Sr2Hf3NiO5 in Cmce, (401) surface by ML-r2SCAN -> electron work function 2.74 eV
crystalline TaZrN₂/a-Al₂O₃, with 7 interfacial O atoms per nm² by ML-r2SCAN (remark: a learned potential made the glass; this method failed a lab check) -> metal gate effective work function 4.85 eV
InAs(100) contacted by TiRh₃ by ML-r2SCAN -> interface energy per unit area 0.56 J/m^2
radium zirconium aluminum oxide (Ra₂Zr₄Al₃O₁₃) in Pmm2 by ML-r2SCAN -> ΔE_f -3.34 eV/atom
amorphous Si34Se50S16 by ML-r²SCAN+D3 (remark: a learned potential made the glass) -> per-atom formation energy -0.43 eV/atom
Fe4As2O9 in P321 by ML-r²SCAN+U+rVV10 -> predicted electronic band gap 2.25 eV
gadolinium(III) telluride in P4̄m2, (112) facet, from the bulk band edges by ML-r²SCAN+rVV10 -> VBM depth below vacuum 4.81 eV
magnesium hexafluorotitanate in R3̄ by ML-HSE06 -> predicted electronic band gap 7.16 eV
CdGe3Br6Cl2 in Pmn21 by ML-r²SCAN+rVV10 -> ΔE_f -0.77 eV/atom
Sr₇CaCo₂Ti₆O₂₄ in Amm2 by ML-r²SCAN+U -> ΔE_f -3.09 eV/atom
PuI₂F in R3m by ML-r²SCAN+rVV10 -> incompressibility 21.8 GPa
La3AgIn3 in C2/m, (30-1) surface by ML-r2SCAN -> electron work function 3.33 eV